Estimates, from a fitted model

# ML-estimated electron affinity [eV]; ML-estimated hardness [HV]; ML-estimated bandgap [eV]; ML-estimated incompressibility [GPa]
Na3AlN2: 1.4 483 2.13 65
CuKSe₂C₂N₂: 2.6 163 3.03 16
Bi₂AlSe₂H₄F: 3.4 128 1.92 19
BeRb₂I₄: 1.3 56 4.88 11
P₃Pt₂: 4.9 936 0.87 180
Zn₁.₇Sn₀.₃N₂: 3.9 804 1.60 150
SiTe₁.₉₄S₀.₀₆: 4.0 185 1.58 17
GeH5N2SnBr3: 3.4 113 2.76 13